Rough figures, taken from calculations and perturbed at random

According to approximate HSE06, Si substituting for Hf paired with a H_i interstitial in monoclinic HfO2 has a neutral complex dissociation energy of 1.81 eV. At the approximate HSE06 level, a Sc_Si substitution beside As at a Si site in 4H-SiC shows a binding energy, neutral complex from neutral partners of 3.14 eV.